Surrogate-model predictions

## α-GaN, lithium interstitial paired with selenium incorporated on the nitrogen sublattice
ML-predicted HSE results
E<sub>b</sub> (Fermi energy at the valence band edge, isolated defects minus complex): -0.35 eV

## 3C-SiC (F-43m), Ga on C's site next to interstitial H
estimated HSE results
E<sub>b</sub> (Fermi energy at mid-gap, isolated defects minus complex): 1.43 eV

## quartz-type GeO<sub>2</sub>, tantalum incorporated on the germanium sublattice paired with nitrogen incorporated on the oxygen sublattice
ML-predicted HSE results
E<sub>b</sub> ((N<sub>O</sub>–Ta<sub>Ge</sub>)<sup>+2</sup> from N<sub>O</sub><sup>+1</sup> + Ta<sub>Ge</sub><sup>+1</sup>, isolated defects minus complex): -0.86 eV

## HfZrO4 (Pc), S on O's site next to a vacancy of O, an ordered alloy
ML-predicted HSE results
E<sub>b</sub> (Fermi energy at the conduction band edge, isolated defects minus complex): 0.6 eV

## InGaZnO<sub>4</sub> (P2/m), zinc vacancy paired with silicon incorporated on the gallium sublattice, an ordered alloy
surrogate HSE results
E<sub>b</sub> (Fermi energy at the valence band edge, isolated defects minus complex): -0.04 eV

## diamond cubic Si (Fd-3m), iron interstitial paired with a carbon interstitial
ML-HSE results
E<sub>b</sub> (Fermi energy at the conduction band edge, isolated defects minus complex): 1.47 eV

## β-Si3N4 (P63/m), Se on N's site next to interstitial Be
estimated HSE results
E<sub>b</sub> (Fermi energy at mid-gap, isolated defects minus complex): -0.31 eV

## 2H-WS2 (P63/mmc), La on W's site next to Sc on W's site
estimated HSE results
E<sub>b</sub> ((La<sub>W</sub>–Sc<sub>W</sub>)<sup>-3</sup> from La<sub>W</sub><sup>-1</sup> + Sc<sub>W</sub><sup>-2</sup>, isolated defects minus complex): -0.65 eV

## α-quartz SiO2 (P3221), Cd on Si's site next to Li on Si's site
ML-predicted HSE results
E<sub>b</sub> (neutral pair from neutral constituents, isolated defects minus complex): 3.73 eV

## bixbyite In<sub>2</sub>O<sub>3</sub> (Ia-3), fluorine interstitial paired with barium incorporated on the indium sublattice
ML-HSE results
E<sub>b</sub> ((Ba<sub>In</sub>–F<sub>i</sub>)<sup>+1</sup> from Ba<sub>In</sub><sup>+1</sup> + F<sub>i</sub><sup>0</sup>, isolated defects minus complex): 0.9 eV

## monoclinic ZrO2 (P21/c), Nb on Zr's site next to interstitial Ni
ML-predicted HSE results
E<sub>b</sub> (Fermi energy at mid-gap, isolated defects minus complex): -0.05 eV

## cubic Sc2O3 (Ia-3), Ca on Sc's site next to interstitial H
surrogate HSE results
E<sub>b</sub> (neutral pair from neutral constituents, isolated defects minus complex): 5.21 eV

## BN (F-43m), Cl on N's site next to Si on B's site
ML-estimated HSE results
E<sub>b</sub> ((Cl<sub>N</sub>–Si<sub>B</sub>)<sup>+3</sup> from Cl<sub>N</sub><sup>+2</sup> + Si<sub>B</sub><sup>+1</sup>, isolated defects minus complex): -1.97 eV

## sapphire (Al<sub>2</sub>O<sub>3</sub>), silicon incorporated on the oxygen sublattice paired with carbon incorporated on the aluminum sublattice
surrogate HSE results
E<sub>b</sub> ((C<sub>Al</sub>–Si<sub>O</sub>)<sup>+1</sup> from C<sub>Al</sub><sup>+1</sup> + Si<sub>O</sub><sup>0</sup>, isolated defects minus complex): 3.7 eV

## cubic BAs, hydrogen interstitial paired with a chlorine interstitial
ML-HSE results
E<sub>b</sub> ((Cl<sub>i</sub>–H<sub>i</sub>)<sup>-1</sup> from Cl<sub>i</sub><sup>0</sup> + H<sub>i</sub><sup>-1</sup>, isolated defects minus complex): 0.93 eV

## wurtzite ZnO (P63mc), B on Zn's site next to interstitial Fe
ML-predicted HSE results
E<sub>b</sub> ((B<sub>Zn</sub>–Fe<sub>i</sub>)<sup>+1</sup> from B<sub>Zn</sub><sup>+1</sup> + Fe<sub>i</sub><sup>0</sup>, isolated defects minus complex): 0.62 eV

## diamond (C), hydrogen interstitial paired with bismuth on a lattice site
estimated HSE results
E<sub>b</sub> ((Bi<sub>C</sub>–H<sub>i</sub>)<sup>-2</sup> from Bi<sub>C</sub><sup>-1</sup> + H<sub>i</sub><sup>-1</sup>, isolated defects minus complex): -0.33 eV

## HfO<sub>2</sub> (Pca2<sub>1</sub>), oxygen self-interstitial paired with a sodium interstitial
estimated HSE results
E<sub>b</sub> ((Na<sub>i</sub>–O<sub>i</sub>)<sup>-1</sup> from Na<sub>i</sub><sup>+1</sup> + O<sub>i</sub><sup>-2</sup>, isolated defects minus complex): 0.75 eV

## A-La<sub>2</sub>O<sub>3</sub>, lithium incorporated on the lanthanum sublattice paired with boron incorporated on the lanthanum sublattice
ML-predicted HSE results
E<sub>b</sub> ((B<sub>La</sub>–Li<sub>La</sub>)<sup>0</sup> from B<sub>La</sub><sup>0</sup> + Li<sub>La</sub><sup>0</sup>, isolated defects minus complex): 0.76 eV

## ceria (CeO2) (Fm-3m), Ta on Ce's site next to Ta on Ce's site
ML-HSE results
E<sub>b</sub> (neutral pair from neutral constituents, isolated defects minus complex): 0.51 eV

## zinc-blende InP (F-43m), As on In's site next to a vacancy of P
estimated HSE results
E<sub>b</sub> ((As<sub>In</sub>–V<sub>P</sub>)<sup>+3</sup> from As<sub>In</sub><sup>+2</sup> + V<sub>P</sub><sup>+1</sup>, isolated defects minus complex): 0.14 eV

## Cu<sub>2</sub>O (Pn-3m), manganese interstitial paired with scandium incorporated on the copper sublattice
ML-estimated HSE results
E<sub>b</sub> ((Sc<sub>Cu</sub>–Mn<sub>i</sub>)<sup>+2</sup> from Sc<sub>Cu</sub><sup>+1</sup> + Mn<sub>i</sub><sup>+1</sup>, isolated defects minus complex): 0.06 eV

## zinc-blende GaP, cobalt interstitial paired with the phosphorus vacancy
ML-predicted HSE results
E<sub>b</sub> (neutral pair from neutral constituents, isolated defects minus complex): 2.42 eV

## B1 MgO, zirconium incorporated on the magnesium sublattice paired with yttrium incorporated on the magnesium sublattice
ML-predicted HSE results
E<sub>b</sub> (neutral pair from neutral constituents, isolated defects minus complex): 0.74 eV

## monoclinic Ga<sub>2</sub>O<sub>3</sub>, scandium incorporated on the gallium sublattice paired with carbon incorporated on the oxygen sublattice
estimated HSE results
E<sub>b</sub> (neutral pair from neutral constituents, isolated defects minus complex): -0.63 eV

## molybdenite (MoS<sub>2</sub>) (P6<sub>3</sub>/mmc), fluorine incorporated on the sulfur sublattice paired with arsenic incorporated on the molybdenum sublattice
surrogate HSE results
E<sub>b</sub> (neutral pair from neutral constituents, isolated defects minus complex): 1.39 eV

## zinc-blende AlAs (F-43m), cobalt interstitial paired with an aluminum self-interstitial
ML-HSE results
E<sub>b</sub> ((Al<sub>i</sub>–Co<sub>i</sub>)<sup>+4</sup> from Al<sub>i</sub><sup>+3</sup> + Co<sub>i</sub><sup>+1</sup>, isolated defects minus complex): -1.1 eV

## zinc-blende SiGe, cobalt interstitial paired with the silicon vacancy, an ordered alloy
ML-predicted HSE results
E<sub>b</sub> (Fermi energy at the conduction band edge, isolated defects minus complex): 1.81 eV

## cubic CdTe, sodium interstitial paired with silver incorporated on the cadmium sublattice
ML-HSE results
E<sub>b</sub> (neutral pair from neutral constituents, isolated defects minus complex): 1.8 eV

## diamond-cubic Ge, oxygen on a lattice site paired with boron on a lattice site
estimated HSE results
E<sub>b</sub> ((B<sub>Ge</sub>–O<sub>Ge</sub>)<sup>-1</sup> from B<sub>Ge</sub><sup>-1</sup> + O<sub>Ge</sub><sup>0</sup>, isolated defects minus complex): 0.14 eV

## 2H-WSe2 (P63/mmc), Re on W's site next to Re on W's site
ML-predicted HSE results
E<sub>b</sub> (neutral pair from neutral constituents, isolated defects minus complex): 0.47 eV

## CuAu-I ordered InGaAs2 (P-4m2), Nb on In's site next to Sb on In's site, an ordered alloy
ML-estimated HSE results
E<sub>b</sub> (neutral pair from neutral constituents, isolated defects minus complex): 0.08 eV